These calculated values have been blurred a little, so none is exact

## 4H-SiC, nearest-neighbour configuration of the C_i defect and the As_Si substitutional defect
approximate HSE06 results
binding energy (attraction positive) for As_Si(+1) + C_i(+2) → As_Si–C_i(+3): -1.28 eV

## baddeleyite-type HfO2, 1NN complex of the Zr_Hf substitutional defect with Nb substituting for Hf
approximate HSE06 results
location of ε(+1/0) above the valence band edge: 3.98 eV

## wurtzite GaN, interstitial Ga next to the As-on-N substitution
approximate HSE06 results
transition level above valence band (+3/+1): 1.91 eV

## monoclinic ZrO2, single Al atom replacing Zr immediately neighbouring Ta on the Zr sublattice
approximate HSE06 results
binding energy (positive if they attract) (Al_Zr(-1) + Ta_Zr(0) → Al_Zr–Ta_Zr(-1)): 0.03 eV